## VSn2/AlGaSb2 (110) Schottky contact
ML-DFT-r2SCAN results
γ_int: 0.79 J/m^2

## Ca10(AsO4)6Se [P-3]
ML-DFT-r2SCAN results
m_e*: 0.52 mₑ

## HfZn [Pm-3m]
ML-DFT-r2SCAN results
formation energy from the elements: -0.23 eV/atom

## Sc6PtAl2 [P-62m]
ML-DFT-r2SCAN results
formation energy from the elements: -0.56 eV/atom